ML-DFT-HSE06 gives the (101) surface of TiCs3OF5 [I4mm, no. 107] (from the bulk band edges) an ionization potential (IP) of 6.41 eV. ML-DFT-r2SCAN gives dilute-limit P incorporation in Ag [P6_3/mmc, no. 194] a solution energy relative to the elemental solute of 0.68 eV. ML-r²SCAN+U gives RaSrCrAmO6 [C2/c] an estimated energy gap of 0.71 eV. ML-DFT-HSE06 predicts that SnAl2S4 [Cccm, no. 66] has an electronic dielectric constant of 6.58.